These calculated values have been blurred a little, so none is exact

- C (Fd-3m), S-vacancy complex (S(C)–V(C)): approximate HSE (0/-) defect level above the top of the valence band 3.31 eV